Note: every value here is a machine-learned estimate of the named method's result; none was calculated or measured. Some random noise has been added.

The E$_{bind}$ for neutral defects (energy cost of separating the pair) that ML-estimated HSE06 hybrid DFT assigns to Li on Si's site next to Pt on Si's site in diamond cubic Si (Fd-3m) is about 1.2 eV.
For the vacancy-centred As3ZnV cluster in diamond-cubic Ge (Fd-3m), the ML-estimated HSE06 hybrid DFT total association energy (energy released when the vacancy and all dopants come together, all species neutral) is about 5.94 eV.
For Cr at an interstitial site trapped by the P4V complex in diamond-cubic germanium, the sequential binding energy (energy with which the preformed neutral cluster holds one further neutral interstitial) at the ML-estimated HSE06 hybrid DFT level of theory is 3.46 eV.
In the case of the complex formed when the Ag_i defect joins a vacancy whose nearest neighbours include three Se in diamond-cubic germanium (Fd-3m), the attachment energy (one extra neutral interstitial joining a neutral cluster, positive if bound) from ML-estimated HSE06 hybrid DFT is about 2.46 eV.
The total association energy (energy released when the vacancy and all dopants come together, all species neutral) that ML-estimated HSE06 hybrid DFT assigns to a vacant site bordered by one S and two Ga in substitutional positions in diamond cubic elemental silicon is 5.5 eV.
Evaluating the neutral-interstitial binding energy for one N atom in an interstitial position added to a vacant site bordered by one S in substitutional positions in Si-I with ML-estimated HSE06 hybrid DFT gives 4.17 eV.
Within the ML-estimated HSE06 hybrid DFT approximation, the total association energy (energy released when the vacancy and all dopants come together, all species neutral) for a single Se3AlV defect in diamond-cubic Ge (No. 227) takes the value 6.3 eV.
Within the ML-estimated HSE06 hybrid DFT approximation, the binding energy Eb (neutral pair from neutral constituents, isolated defects minus complex) for Ba_{Si}-Sc_{Si} in diamond cubic Si takes the value 2.7 eV.
The ML-estimated HSE06 hybrid DFT value of the trapping energy (energy released when the neutral cluster binds one more neutral interstitial) for diamond cubic Si (Fd-3m) containing the Ag_i defect attached to a complex of one vacancy and four In on adjoining lattice sites is 1.3 eV.
When interstitial Au added to a vacancy whose nearest neighbours include three S in diamond-cubic Ge (#227) is treated with ML-estimated HSE06 hybrid DFT, the interstitial trapping energy (energy before capture minus energy after, neutral charge states throughout) is 2.4 eV.
ML-estimated HSE06 hybrid DFT | Se on Si's site next to Y on Si's site in diamond cubic Si (Fd-3m) | pair binding energy (neutral pair from neutral constituents, energy released on pairing) | 2.6 eV
